Approximate values from a learned model for possibly hypothetical materials:

Y2SrTcO6 (R-3), at 300 K / ML-r2SCAN / lattice thermal diffusivity: 1.54 mm²/s